ML-r2SCAN with HSE06 band edges gives zirconium replacing lanthanum in La₂O₂Se (P3̄m1) (defect formation energy minimized over growth conditions) (remark: further charges may be stable) a defect formation energy E^f for a mid-gap Fermi level of -0.02 eV.
ML-r2SCAN+rVV10 with HSE06 band edges predicts that a selenium monovacancy in calcium selenide CaSe₂ (C2/c) (defect formation energy minimized over growth conditions) (remark: further charges may be stable) has a defect formation energy E^f for a mid-gap Fermi level of 0.69 eV.
ML-r2SCAN+rVV10 with HSE06 band edges gives a tellurium-on-sulfur antisite defect in Mn₃TeS₂ (Fdd2) (defect formation energy minimized over growth conditions) (remark: further charges may be stable) a defect formation energy E^f for a mid-gap Fermi level of 0.07 eV.
ML-r2SCAN+rVV10 with HSE06 band edges predicts that a native selenium interstitial in rubidium cerium gold selenide RbCeAuSe₃ (Cmcm) (defect formation energy minimized over growth conditions) (remark: further charges may be stable) has a defect formation energy E^f for a mid-gap Fermi level of 1.27 eV.
ML-r2SCAN+rVV10 with HSE06 band edges predicts that silver replacing magnesium in magnesium scandium selenide MgSc₂Se₄ (R3̄m) (defect formation energy minimized over growth conditions) (remark: further charges may be stable) has a defect formation energy E^f for a mid-gap Fermi level of 0.31 eV.
ML-r2SCAN with HSE06 band edges predicts that a hydrogen interstitial in lanthanum titanium oxide La₄Ti₃O₁₂ (P1̄) (defect formation energy minimized over growth conditions) (remark: further charges may be stable) has a defect formation energy E^f for a mid-gap Fermi level of 0.06 eV.
ML-r2SCAN with HSE06 band edges predicts that iron replacing cerium in cerium palladium oxide Ce₂Pd₂O₅ (P4₂/m) (defect formation energy minimized over growth conditions) (remark: further charges may be stable) has a defect formation energy E^f for a mid-gap Fermi level of 2.00 eV.
ML-r2SCAN+rVV10 with HSE06 band edges predicts that a niobium monovacancy in K₃NbTeS₃ (P1) (defect formation energy minimized over growth conditions) (remark: further charges may be stable) has a defect formation energy E^f for a mid-gap Fermi level of 1.61 eV.
ML-r2SCAN+rVV10 with HSE06 band edges gives a fluorine-on-selenium antisite defect in BaSeF (Cmce) (defect formation energy minimized over growth conditions) (remark: further charges may be stable) a defect formation energy E^f for a mid-gap Fermi level of 0.69 eV.
ML-r2SCAN with HSE06 band edges predicts that Mg on Cd's site in AgCd2AlS4 (I-42m) (in the growth that favours it most) (remark: further charges may be stable) has a defect formation energy E^f for a mid-gap Fermi level of 0.05 eV.
ML-r2SCAN with HSE06 band edges gives a sulfur monovacancy in Au₂Ga₂SeS₃ (C2) (defect formation energy minimized over growth conditions) (remark: further charges may be stable) a defect formation energy E^f for a mid-gap Fermi level of 1.54 eV.
ML-r2SCAN+rVV10 with HSE06 band edges predicts that a zirconium monovacancy in radium zirconium sulfide RaZrS₃ (P6₃/mmc) (defect formation energy minimized over growth conditions) (remark: further charges may be stable) has a defect formation energy E^f for a mid-gap Fermi level of 2.03 eV.
ML-r2SCAN+rVV10 with HSE06 band edges predicts that indium replacing cadmium in Ag₂CdSiTeSe₃ (Cm) (defect formation energy minimized over growth conditions) (remark: further charges may be stable) has a defect formation energy E^f for a mid-gap Fermi level of 0.46 eV.
ML-r2SCAN with HSE06 band edges predicts that a selenium-on-manganese antisite defect in Mn₄SiAg₈Ge₃Se₁₆ (Pc) (defect formation energy minimized over growth conditions) (remark: further charges may be stable) has a defect formation energy E^f for a mid-gap Fermi level of 1.17 eV.
an ML model of the study of a defect (r2SCAN, against HSE06's band edges) predicts that antimony replacing silicon in AgCuHgSiSe₄ (I4̄) (remark: further charges may be stable) has an E_form (mid-gap Fermi level, growth conditions favoring the defect) of 0.68 eV.
an ML model of the study of a defect (r2SCAN+rVV10, against HSE06's band edges) gives calcium replacing indium in Ba₄In₂Te₂Se₅ (P4/mbm) (remark: further charges may be stable) an E_form (mid-gap Fermi level, growth conditions favoring the defect) of 0.62 eV.
ML-r2SCAN with HSE06 band edges gives Fe on Ca's site in Ca3Mg2Si5Ru5Se25 (P21) (in the growth that favours it most) (remark: further charges may be stable) a defect formation energy E^f for a mid-gap Fermi level of 1.11 eV.
ML-r2SCAN with HSE06 band edges gives silicon replacing aluminum in CaAlO(BO₃) (Ccc2) (defect formation energy minimized over growth conditions) (remark: further charges may be stable) a defect formation energy E^f for a mid-gap Fermi level of -0.52 eV.
an ML model of the study of a defect (r2SCAN+rVV10, against HSE06's band edges) predicts that Sn on S's site in La2TiVS6 (P21/c) (remark: further charges may be stable) has an E_form (mid-gap Fermi level, growth conditions favoring the defect) of 2.59 eV.
ML-r2SCAN+rVV10 with HSE06 band edges gives Se on Al's site in Ag3AlSe3 (P21/m) (in the growth that favours it most) (remark: further charges may be stable) a defect formation energy E^f for a mid-gap Fermi level of 1.19 eV.
ML-r2SCAN with HSE06 band edges gives copper replacing magnesium in rubidium magnesium fluoride RbMgF₃ (P6₃/mmc) (defect formation energy minimized over growth conditions) (remark: further charges may be stable) a defect formation energy E^f for a mid-gap Fermi level of 0.21 eV.
an ML model of the study of a defect (r2SCAN, against HSE06's band edges, with one trapped carrier's self-interaction removed) predicts that arsenic replacing selenium in gallium selenide Ga₂Se₃ (Cc) (remark: further charges may be stable) has an E_form (mid-gap Fermi level, growth conditions favoring the defect) of 0.56 eV.
ML-r2SCAN with HSE06 band edges predicts that a native ruthenium interstitial in sodium indium ruthenium oxide Na₃In₃RuO₈ (R3̄m) (defect formation energy minimized over growth conditions) (remark: further charges may be stable) has a defect formation energy E^f for a mid-gap Fermi level of 3.73 eV.
ML-r2SCAN+rVV10 with HSE06 band edges predicts that bismuth replacing arsenic in Ge₂SiAs₃ (C2/m) (defect formation energy minimized over growth conditions) (remark: further charges may be stable) has a defect formation energy E^f for a mid-gap Fermi level of 0.26 eV.
ML-r2SCAN with HSE06 band edges gives carbon replacing germanium in Ge(SeO₃)₂ (P2₁/c) (defect formation energy minimized over growth conditions) (remark: further charges may be stable) a defect formation energy E^f for a mid-gap Fermi level of 2.40 eV.
ML-r2SCAN with HSE06 band edges predicts that a sulfur-on-phosphorus antisite defect in CdGa₂₆P₂₆S (R3m) (defect formation energy minimized over growth conditions) (remark: further charges may be stable) has a defect formation energy E^f for a mid-gap Fermi level of 0.33 eV.
ML-r2SCAN with HSE06 band edges predicts that Cl on O's site in La3SbO3 (C2/m) (in the growth that favours it most) (remark: further charges may be stable) has a defect formation energy E^f for a mid-gap Fermi level of 1.28 eV.
ML-r2SCAN+rVV10 with HSE06 band edges gives Hg vacancy in Ra2HgSiTe3S (Cm) (in the growth that favours it most) (remark: further charges may be stable) a defect formation energy E^f for a mid-gap Fermi level of 0.64 eV.
an ML model of the study of a defect (r2SCAN+rVV10, against HSE06's band edges) gives a native silver interstitial in silver titanium tin telluride Ag₂TiSnTe₄ (I4̄2m) (remark: further charges may be stable) an E_form (mid-gap Fermi level, growth conditions favoring the defect) of 0.58 eV.
ML-r2SCAN with HSE06 band edges gives magnesium replacing bismuth in calcium bismuth oxide CaBi₂O₄ (C2/c) (defect formation energy minimized over growth conditions) (remark: further charges may be stable) a defect formation energy E^f for a mid-gap Fermi level of 1.39 eV.
an ML model of the study of a defect (r2SCAN, against HSE06's band edges) gives a carbon interstitial in wurtzite-stannite Cu₂CdSiSe₄ (remark: further charges may be stable) an E_form (mid-gap Fermi level, growth conditions favoring the defect) of 3.99 eV.
ML-r2SCAN with HSE06 band edges predicts that a neodymium monovacancy in calcium neodymium niobium oxide Ca₂NdNbO₆ (Pc) (defect formation energy minimized over growth conditions) (remark: further charges may be stable) has a defect formation energy E^f for a mid-gap Fermi level of 1.26 eV.